# Neural-network predictions for known or invented materials (not simulated directly)

Within ML-r2SCAN, the (041) surface of MgRuSi2 in Cmcm is found to have a surface energy γ of 1.39 J/m^2.
Within ML-r2SCAN+rVV10, amorphous 90.1HfO2·9.9P2O5 (remark: a learned potential made the glass) is found to have a formation energy of -3.48 eV/atom.
The (01-18) surface plane of Cu2Se3Sr2 in R-3m, rhombohedral was studied in ML-r2SCAN+rVV10, where its surface energy γ equals 0.47 J/m^2.
amorphous Ge12Si9Se79 was studied in ML-r2SCAN+D3 (remark: a learned potential made the glass), where its predicted band gap excluding tail states equals 1.81 eV.
BiAlO3/Na0.5Ag0.5SbO3 on NdGaO3(001) was studied in an ML model of a dielectric-dependent hybrid + spin-orbit coupling (remark: this method failed a lab check), where its CBO (Na0.5Ag0.5SbO3 relative to BiAlO3) equals -1.15 eV.
A dilute Ga dopant in Sb in R-3m, rhombohedral was studied in ML-r2SCAN+rVV10, where its solution enthalpy referenced to the pure solute element equals 0.24 eV.
Within ML-r2SCAN+rVV10, a-Si7Sb33Te14S46 (remark: a learned potential made the glass) is found to have a formation energy of -0.24 eV/atom.
CsRbN3 in Fmmm, orthorhombic was studied in ML-HSE06, where its predicted E_gap equals 0.00 eV.
Pt3SnO8 in Pm (at 300 K) was studied in ML-r2SCAN, where its isotopically pure lattice thermal conductivity equals 54 W m-1 K-1.
P63/mmc Zr(0001) on Pbcn W2C(111) was studied in ML-r2SCAN+rVV10 (remark: this method failed a lab check), where its work of separation equals 4.75 J/m^2.
The (101) surface plane of Mg6Ta35AlGa9 in P4mm, tetragonal was studied in ML-r2SCAN, where its work function φ equals 3.99 eV.
RuAl(110) on LaInO3(001) (orthorhombic perovskite structure) was studied in ML-r2SCAN+rVV10 (remark: this method failed a lab check), where its work of separation equals 2.09 J/m^2.
The (100) surface plane of ordered Sn0.875Ge0.125O2 in Immm, orthorhombic (from the bulk band edges) was studied in ML-HSE06, where its ionization potential (IP) equals 9.08 eV.
Within an ML model of a dielectric-dependent hybrid + spin-orbit coupling, the interface of calcium titanate with Ca0.5Pb0.5Hf0.25Ge0.75O3 (substrate: LaAlO3(001)) (remark: this method failed a lab check) is found to have a CBO (Ca0.5Pb0.5Hf0.25Ge0.75O3 relative to CaTiO3) of 0.79 eV.
Within ML-r2SCAN+rVV10, the (0001) surface of NaLiY2Te4 in P-3m1 is found to have an ionization potential (IP) of 3.87 eV.
The (107) surface plane of Al9Si17Ir2Rh in I-4, tetragonal was studied in ML-r2SCAN, where its surface energy γ equals 1.26 J/m^2.